ML-DFT (r2SCAN) gives GdSr₂SbO₆ (P2₁/c, No. 14) a hole mass of 4.0 m_e.

ML-DFT (r2SCAN) predicts that lithium dysprosium double tungstate (LiDyW₂O₈) (P2/c, No. 13) has a hole mass of 3.5 m_e.

ML-r2SCAN+rVV10 predicts that C11H17N5O5 (C2) has a hole mass of 8.6 m_e.

ML-r2SCAN+rVV10 gives K3USn2Se6 (C2/m) a hole mass of 1.01 m_e.

ML-r2SCAN+U gives Tl2Mg2TeO6 (C2/m) a hole mass of 0.86 m_e.

ML-r2SCAN+rVV10 predicts that PaZn₂Br₈ (C2/m, No. 12) has a hole mass of 36 m_e.

ML-r2SCAN+U+rVV10 predicts that Ba2Ni3F10 (C2/m) has a hole mass of 16.2 m_e.

ML-DFT (r2SCAN) gives CdZn₃S₄ (P4̄3m, No. 215) a hole mass of 0.86 m_e.